Surrogate-model predictions

When the chromium–fluorine complex (Cr_i–F_i) in Si is calculated with ML-HSE06 hybrid DFT (remark: shallow levels aren't counted), the transition level above valence band (+2/0) is 0.24 eV.
We ran surrogate HSE06 hybrid DFT on the germanium–chromium complex (Ge_Ga–Cr_i) in GaN (remark: shallow levels aren't counted) and found that its transition level above valence band (+3/+2) is 1.09 eV.
When Pd_i diffusion in wurtzite BeO (+2 charge state) is calculated with ML-estimated r2SCAN meta-GGA, the migration barrier is 1.27 eV.
We ran estimated HSE06 hybrid DFT on Ca on Sn's site next to Zr on Sn's site in rutile SnO2 [P42/mnm] and found that its binding energy (positive if they attract) (Fermi level at the valence band's top) is 0.42 eV.
We ran estimated HSE06 hybrid DFT on the fluorine–tantalum complex (F_O–Ta_Sc) in cubic Sc2O3 (remark: shallow levels aren't counted) and found that its transition level above valence band (-2/-3) is 5.62 eV.
We ran ML-predicted HSE06 hybrid DFT on Be on Al's site next to Hf on Al's site in α-Al2O3 [R-3c] and found that its binding energy (positive if they attract) (Be_Al(+1) + Hf_Al(+1) → Be_Al–Hf_Al(+2)) is 0.04 eV.
When B_i diffusion in Nb is calculated with estimated r2SCAN meta-GGA, the migration barrier is 1.06 eV.
When the tellurium–yttrium complex (Te_N–Y_Si) in β-Si3N4 is calculated with surrogate HSE06 hybrid DFT, the binding energy (positive if they attract) (Te_N(+1) + Y_Si(0) → Te_N–Y_Si(+1)) is 1.62 eV.
We ran ML-estimated HSE06 hybrid DFT on the tellurium–titanium complex (Te_O–Ti_Hf) in monoclinic HfO2 (remark: shallow levels aren't counted) and found that its transition level above valence band (-1/-2) is 5.24 eV.
We ran surrogate HSE06 hybrid DFT on the aluminum–zinc complex (Al_Ge–Zn_Ge) in Ge (remark: shallow levels aren't counted) and found that its transition level above valence band (-1/-2) is 0.28 eV.
We ran ML-HSE06 hybrid DFT on the magnesium–manganese complex (Mg_Ga–Mn_i) in GaSb and found that its binding energy (positive if they attract) (Fermi level at the valence band's top) is 0.68 eV.
We ran estimated HSE06 hybrid DFT on the boron–strontium complex (B_Ga–Sr_Ga) in InGaZnO4 [P2/m, #10] (an ordered alloy) (remark: shallow levels aren't counted) and found that its transition level above valence band (+1/0) is 0.52 eV.
When Ti on Ga's site next to interstitial N in beta-Ga2O3 [C2/m] is calculated with ML-predicted HSE06 hybrid DFT, the binding energy (positive if they attract) (Fermi level at the host's own trapped hole's level) is -1 eV.
When the bismuth–vacancy complex (Bi_Ge–Va_Si) in zincblende Si0.5Ge0.5 (an ordered alloy) is calculated with estimated HSE06 hybrid DFT, the binding energy (positive if they attract) (Bi_Ge(+1) + v_Si(-2) → Bi_Ge–v_Si(-1)) is 1.65 eV.
When the cadmium–manganese complex (Cd_W–Mn_W) in 2H-WSe2 [P63/mmc, #194] is calculated with ML-HSE06 hybrid DFT, the binding energy (positive if they attract) (Fermi level at the valence band's top) is 0.37 eV.
We ran estimated HSE06 hybrid DFT on the lanthanum–chromium complex (La_Ge–Cr_i) in argutite (GeO2) and found that its binding energy (positive if they attract) (La_Ge(-1) + Cr_i(0) → La_Ge–Cr_i(-1)) is 0.45 eV.